Estimated by a model fitted to DFT

Ta3Al2C(100) on a Zr9S2(001) substrate
functional: ML-predicted r²SCAN+rVV10
work per unit area to separate the interface into two free surfaces: 4.5 J/m2

IrSi(010) on a TiSe2(0001) substrate
functional: ML-predicted r²SCAN+rVV10
work per unit area to separate the interface into two free surfaces: 1.1 J/m2

NiAl(111) on a Si(111) substrate
functional: ML-predicted r²SCAN+rVV10
remark: this method failed a lab check: work of separation
work per unit area to separate the interface into two free surfaces: 3.9 J/m2

film of Be(0001) on Ta2C(01−11) (anti-CdI2 type)
functional: ML-predicted r²SCAN+rVV10
remark: this method has passed no lab check, and failed one on pairs that react
reversible work per unit area to separate the interface into two free surfaces: 3.7 J/m2